Estimates for ideal, clean interfaces

{"compound": "P-3m1 TiTe2(0001) on P21/c HfO2(10-1)", "method": "ML-r2SCAN+rVV10", "remark": "this method failed a lab check: work of separation", "work of separation [J/m²]": 0.38}
{"compound": "cubic RbCl (100) on a PuBr3-type DyCl3 (021) substrate", "method": "ML-r2SCAN+rVV10", "work of separation [J/m²]": 0.16}